tetragonal ZrSiO4(100) on trigonal BeF2(10-11) by ML-r2SCAN+rVV10 with HSE06 band edges -> valence-band edge of ZrSiO4 above that of BeF2 2.5 eV
α-Ga2O3(0001) contacted by Y5Sn3 by ML-r2SCAN with HSE06 band edges (remark: this method failed a lab check) -> electron barrier height 0.1 eV
amorphous Si88H12 at 2.550 g/cm³ by ML-r2SCAN+rVV10 (remark: a learned potential made the glass) -> E 127 GPa
a-(SiO2)0.883(Y2O3)0.067(La2O3)0.05 by ML-DFT-r2SCAN (remark: a learned potential made the glass) -> estimated band gap including tail states 4.6 eV
amorphous Hf0.7B0.3O1.59N0.18 on 3C-SiC by ML-r2SCAN with hybrid band edges (remark: a learned potential made the glass; this method failed a lab check) -> conduction band offset (Hf0.7B0.3O1.59N0.18 relative to 3C-SiC) 2.4 eV
Sr4AlNbO8 (Cmmm), (010) surface by ML-DFT-r2SCAN -> surface energy γ 0.7 J/m^2
(001)-oriented orthorhombic TiIr3 surface (Pmmn) by ML-DFT-r2SCAN -> work function Φ 5.0 eV
Pt3Sn(111) on TaN(10−11) (ε-TaN structure) by ML-r2SCAN+rVV10 (remark: this method failed a lab check) -> interface separation energy 3.1 J/m^2